Machine-learning estimates, not calculations

Task: estimate the ML-r2SCAN+rVV10 result for a TmTl (100)/AlB2 (10-11) junction.
Answer: W_sep 2.79 J/m²

Q: What does ML-r2SCAN+rVV10 give for Sb(0001) on N-ended Ti3AlN(001) (antiperovskite structure) (remark: this method has passed no lab check, and failed one on pairs that react)?
A: The W_sep is 1.87 J/m².

Task: estimate the ML-r2SCAN+rVV10 result for a MgIn2S4 (100)/CaWO4 (001) junction.
Answer: W_sep 0.63 J/m²

Q: What does ML-r2SCAN+rVV10 give for P4/mmm TiAlN2(110) [rock salt (100)] on Pm-3m HfRu(100)?
A: The W_sep is 3.23 J/m².

Q: What does ML-r2SCAN+rVV10 give for I4/mmm WSi2(101) on R-3c IrF3(0001) (remark: this method failed a lab check: work of separation)?
A: The W_sep is 3.53 J/m².

Task: estimate the ML-r2SCAN+rVV10 result for P63/mmc Re(10-11) on Pm-3m YPd3(111).
Answer: W_sep 4.09 J/m²

Task: estimate the ML-r2SCAN+rVV10 result for C2/c Ta6S(100) on Fm-3m Ag(110).
Answer: W_sep 2.54 J/m²

Task: estimate the ML-r2SCAN+rVV10 result for P63/mmc Er(10-10) on Cmcm YGe3(010).
Answer: W_sep 3.36 J/m²

Task: estimate the ML-r2SCAN+rVV10 result for Sc (0001)/Si-terminated CoSi (111) (remark: this method has passed no lab check, and failed one on pairs that react).
Answer: W_sep 4.03 J/m²

Task: estimate the ML-r2SCAN+rVV10 result for Ce(001) on Ta-ended Ta2AlC(0001) (211 MAX structure) (remark: this method has passed no lab check, and failed one on pairs that react).
Answer: W_sep 3.54 J/m²

Q: What does ML-r2SCAN+rVV10 give for an Y2BiO2 (101)/Ag (100) junction?
A: The W_sep is 1.05 J/m².

Task: estimate the ML-r2SCAN+rVV10 result for Pmn21 TaIrTe4(001) on P63mc ZnS(0001)A (remark: this method failed a lab check: work of separation).
Answer: W_sep 0.3 J/m²

Q: What does ML-r2SCAN+rVV10 give for a LaCuO3 (11-20)/CaSe (100) junction (remark: this method failed a lab check: work of separation)?
A: The W_sep is 1.18 J/m².

Task: estimate the ML-r2SCAN+rVV10 result for a ZnO (11-20)/BaO2 (001) junction.
Answer: W_sep 1.33 J/m²

Q: What does ML-r2SCAN+rVV10 give for Pm-3m LaZn(110) on P21/m ZrSe3(001) (remark: this method failed a lab check: work of separation)?
A: The W_sep is 2.03 J/m².

Q: What does ML-r2SCAN+rVV10 give for a Fe3Al2Si4 (010)/Ta3Al2C (110) junction?
A: The W_sep is 3.72 J/m².

Task: estimate the ML-r2SCAN+rVV10 result for a SiTe2 (0001)/Pa (110) junction.
Answer: W_sep 2.36 J/m²

Q: What does ML-r2SCAN+rVV10 give for a V6Si5 (110)/CoGa3 (100) junction?
A: The W_sep is 2.88 J/m².

Task: estimate the ML-r2SCAN+rVV10 result for Pt (111)/N-terminated Ti3AlN (111) (remark: this method has passed no lab check, and failed one on pairs that react).
Answer: W_sep 4.1 J/m²

Task: estimate the ML-r2SCAN+rVV10 result for a TiSi2 (010) [Cmcm]/PdGe (101) junction.
Answer: W_sep 2.76 J/m²

Task: estimate the ML-r2SCAN+rVV10 result for a BiTaO4 (010)/FeP2 (001) junction.
Answer: W_sep 1.75 J/m²

Q: What does ML-r2SCAN+rVV10 give for a Sr2Ge (001)/Bi2GeO5 (110) junction?
A: The W_sep is 1.95 J/m².

Q: What does ML-r2SCAN+rVV10 give for I41md TaP(103) on Fm-3m Rh(111)?
A: The W_sep is 4.3 J/m².

Q: What does ML-r2SCAN+rVV10 give for Fm-3m KI(110) on I23 Bi12SiO20(110)?
A: The W_sep is 0.6 J/m².

Q: What does ML-r2SCAN+rVV10 give for R-3c LaCuO3(01-12) on P42/mnm CrO2(101)?
A: The W_sep is 3.52 J/m².

Q: What does ML-r2SCAN+rVV10 give for I41/amd MoB(001) on Cmcm ZrGe2(021)?
A: The W_sep is 2.48 J/m².

Task: estimate the ML-r2SCAN+rVV10 result for a TmAu (110)/TeO3 (01-12) junction (remark: this method failed a lab check: work of separation).
Answer: W_sep 4.91 J/m²

Task: estimate the ML-r2SCAN+rVV10 result for a SrCuAs (10-10)/ZnCr2O4 (100) junction.
Answer: W_sep 2.16 J/m²

Q: What does ML-r2SCAN+rVV10 give for a CuAl2 (110)/Cu3Sn (100) junction?
A: The W_sep is 2.29 J/m².

Task: estimate the ML-r2SCAN+rVV10 result for a cubic TaN (100)/SrHg (110) junction.
Answer: W_sep 1.31 J/m²

Q: What does ML-r2SCAN+rVV10 give for Fm-3m Rb2PbCl6(100) on Fm-3m NdN(100)?
A: The W_sep is 1.12 J/m².

Q: What does ML-r2SCAN+rVV10 give for a HfSiS (001)/GaF3 (0001) junction (remark: this method failed a lab check: work of separation)?
A: The W_sep is 0.58 J/m².